Note: every value here is a machine-learned estimate of the named method's result; none was calculated or measured. Some random noise has been added.

Here the interfacial dopant segregation energy for Ga occupying one Si site at the Si(110) face beneath a layer of TiPt8 (remark: an idealized interface) is given by surrogate r2SCAN as -0.77 eV.
Method: surrogate r2SCAN; property: segregation energy (final minus initial energy as the dopant leaves the semiconductor interior for the best interface site); structure: the Cl_i defect at the interface of amorphous Nb0.9Ti0.1O2.45 on SiGe(001) (remark: an idealized interface; a learned potential made the glass); value: -5.2 eV.
In the surrogate HSE06 description of the 1NN complex of one B atom in an interstitial position with Zn substituting for Ge in Ge, the binding energy (cost of moving the two defects far apart, all species neutral) is 1.4 eV.
If you need the neutral binding energy (referenced to the two isolated neutral defects, positive if pairing is favoured) for a pair of adjacent defects in monoclinic HfO2 comprising the Mo interstitial and the Sc_i defect, surrogate HSE06 gives 0.06 eV.
If you need the relaxed film-substrate work of separation for Ta(110) on Mn5Si3-type Ti5Si3(10-10) with 9.2 atoms/nm² of C trapped beneath the film (remark: not checked against measurements), surrogate r2SCAN gives 3.6 J/m².
When the interface between Ru(0001) and O-ended PdCoO2(0001) (delafossite structure) containing 1.3e15 atoms/cm² of S (remark: not checked against measurements) is treated with surrogate r2SCAN, the work of separation is 0.3 J/m2.
The total binding energy that surrogate HSE06 assigns to the NInV cluster in Ge (remark: all defects neutral) is 2.58 eV.
What does surrogate HSE06 give for the pair stabilization energy (energy saved by combining two neutral defects into a neutral complex) of an extra F atom between lattice sites and an interstitial S atom on neighbouring sites in anatase TiO2? 1.12 eV.
Going by surrogate r2SCAN, the bulk-to-interface segregation energy for C at a site normally held by Si sitting between the Zr5Pb3 film and the Si(001) surface (remark: an idealized interface) should be -0.8 eV.
